{"formula": "Sc₂CuZn₅", "sg": "Cmcm", "xc": "ML-r2SCAN meta-GGA", "plasma energy ħω_p [eV]": 3.79}
{"formula": "MgNi₅Ga₂", "sg": "I4/mmm", "xc": "ML-r2SCAN meta-GGA", "plasma energy ħω_p [eV]": 4.24}